ML-r2SCAN gives a dilute Pd impurity in bcc wolfram a heat of solution from its element of 1.48 eV.

ML-r2SCAN predicts that a dilute Tm solute in Ta [Im-3m] has a heat of solution from its element of 1.60 eV.